Estimates for ideal, clean interfaces

ML-predicted r²SCAN+rVV10 run on CaCu5-type ThIr5(0001) on top of hexagonal aluminum diboride (0001) finished: work of separation = 6.54 J/m²
ML-predicted r²SCAN+rVV10 run on calcium(111) in contact with dimolybdenum nitride (001) (remark: this method has passed no lab check, and failed one on pairs that react) finished: work of separation = 1.83 J/m²
ML-predicted r²SCAN+rVV10 run on tetragonal InGaSb2(100) [zincblende (110)] on top of tetragonal copper aluminum disulfide (110) finished: work of separation = 0.33 J/m²
ML-predicted r²SCAN+rVV10 run on rhombohedral nickel carbide (10-14) on top of tetragonal palladium sulfide (101) (remark: this method failed a lab check: work of separation) finished: work of separation = 2.89 J/m²
ML-predicted r²SCAN+rVV10 run on tetragonal pentamolybdenum trisilicide (110) on top of hexagonal ruthenium(10-10) finished: work of separation = 5.07 J/m²
ML-predicted r²SCAN+rVV10 run on P63/mmc Ti2InN(0001) on Fd-3m LaNi2(111) finished: work of separation = 3.07 J/m²
ML-predicted r²SCAN+rVV10 run on face-centered cubic platinum(111) on top of orthorhombic Ti6Ge5(110) finished: work of separation = 4.84 J/m²
ML-predicted r²SCAN+rVV10 run on P6/mmm SrAg5(11-21) on P-3m1 TiSe2(0001) finished: work of separation = 1.13 J/m²
ML-predicted r²SCAN+rVV10 run on 3C-Ag(100) on top of cubic SrPd2(100) finished: work of separation = 2.31 J/m²
ML-predicted r²SCAN+rVV10 run on cubic Ca3BiN(110) on top of rhombohedral iridium trifluoride (10-14) finished: work of separation = 3.19 J/m²
ML-predicted r²SCAN+rVV10 run on Fm-3m TiN(100) on Fm-3m TbAs(100) finished: work of separation = 1.08 J/m²
ML-predicted r²SCAN+rVV10 run on orthorhombic perovskite barium titanate (010) on top of tetragonal thorium oxysulfide (001) finished: work of separation = 1.11 J/m²